ML-r2SCAN+rVV10 predicts that triclinic (ClH4)2Al(H2P2S7)2·2H2O [P-1] has an average electron effective mass of 7.1 m_0.
an ML model of a learned potential gives a-Ge7Si18S75 a mass density ρm of 1.81 g/cm^3.